Estimates, from a fitted model

Columns: ML-estimated average volume per atom [Å³]; ML-estimated modulus of rigidity [gigapascals]; ML-estimated Young's modulus [GPa]; ML-estimated total thermal conductivity [W/(m K)]; ML-estimated ΔH_f [eV atom⁻¹]
Y3Fe2P5 | 17.6, 64, 162, 3.55, -1.21
Ta4RuC4 (I4/m) | 11.7, 162, 403, 16.1, -0.59
Pr11Sn3C8 | 23, 37.0, 95, 4.22, -0.54
K2NaCoF6 | 14.0, 25.0, 61, 2.09, -2.77
K2CaCuV2O8 | 14.9, 26.2, 68, 1.79, -2.39
Bi2Se2.74S0.26 | 28, 19.8, 49.6, 0.79, -0.30
CrNi | 11.5, 109, 275, 49.3, 0.02
Si4ZrNi3 | 13.2, 86, 221, 21.6, -0.64